Approximate values from a learned model for materials that may not exist (not calculations)

trigonal Sc2C(10-10)/tetragonal BaSrTi2O6(100) [perovskite (110)] contact
functional: ML-r2SCAN+rVV10 with HSE06 band edges
remark: this method failed a lab check
electron Schottky barrier: 0.02 eV

P63/mmc Sr(10-11) on Pmc21 ScAlN2(100) [wurtzite (11-20)]
functional: ML-r2SCAN+rVV10 with HSE06 band edges
remark: this method failed a lab check
electron Schottky barrier: 1.69 eV

fcc Cu(100)/tetragonal PbF4(001) contact
functional: ML-r2SCAN+rVV10 with HSE06 band edges
remark: this method failed a lab check
electron Schottky barrier: -0.09 eV

P4/nmm HfSiS(001) on P63mc GaN(11-20)
functional: ML-r2SCAN+rVV10 with HSE06 band edges
remark: this method failed a lab check
electron Schottky barrier: 1.30 eV

β-W(110)/rhombohedral MgPdF6(0001) contact
functional: ML-r2SCAN+rVV10 with HSE06 band edges
remark: this method failed a lab check
electron Schottky barrier: 0.69 eV

cubic ScAl3(111)/orthorhombic La3TaO7(110) contact
functional: ML-r2SCAN+rVV10 with HSE06 band edges
remark: this method failed a lab check
electron Schottky barrier: 1.62 eV

cubic TaIr3(100)/hexagonal BeO(11-20) contact
functional: ML-r2SCAN+rVV10 with HSE06 band edges
remark: this method failed a lab check
electron Schottky barrier: 4.95 eV

P63/mmc Co(0001) on P-3m1 Ba3MgNb2O9(11-20)
functional: ML-r2SCAN+rVV10 with HSE06 band edges
remark: this method failed a lab check
electron Schottky barrier: 0.47 eV

cubic FeCo(110)/hexagonal AlN(11-20) contact
functional: ML-r2SCAN+rVV10 with HSE06 band edges
remark: this method failed a lab check
electron Schottky barrier: 2.84 eV

fcc Al(100)/trigonal Ge2Sb2Te5(0001) contact
functional: ML-r2SCAN+rVV10 with HSE06 band edges
remark: this method failed a lab check
electron Schottky barrier: 0.01 eV

Pm-3m NiAl(110) on Fm-3m SrS(100)
functional: ML-r2SCAN+rVV10 with HSE06 band edges
remark: this method failed a lab check
electron Schottky barrier: 1.15 eV

Cmcm V2B3(111) on P4/nmm SrHBr(001)
functional: ML-r2SCAN+rVV10 with HSE06 band edges
remark: this method failed a lab check
electron Schottky barrier: 1.94 eV

fcc Al(111)/monoclinic LaTaO4(001) contact
functional: ML-r2SCAN+rVV10 with HSE06 band edges
remark: this method failed a lab check
electron Schottky barrier: 0.75 eV

TiSi2(010) (Cmcm)/rhombohedral RbYS2(10-14) contact
functional: ML-r2SCAN+rVV10 with HSE06 band edges
remark: this method failed a lab check
electron Schottky barrier: 0.71 eV

L12 NbRh3(111)/rhombohedral CaPtF6(01-12) contact, lattice match 2
functional: ML-r2SCAN+rVV10 with HSE06 band edges
remark: this method failed a lab check
electron Schottky barrier: 1.14 eV

orthorhombic TiSi(210)/rhombohedral Bi2Te3(0001) contact
functional: ML-r2SCAN+rVV10 with HSE06 band edges
remark: this method failed a lab check
electron Schottky barrier: -0.77 eV